Surrogate-model predictions

HfIr3(111) deposited on nickel arsenide (10-10) | ML-predicted r2SCAN+rVV10 | work of separation: 3.25 J/m^2
Gd2BiO2(001) deposited on triclinic HZO(101) [baddeleyite (-101)] | ML-predicted r2SCAN+rVV10 (remark: this method failed a lab check: work of separation) | work of separation: 2.23 J/m^2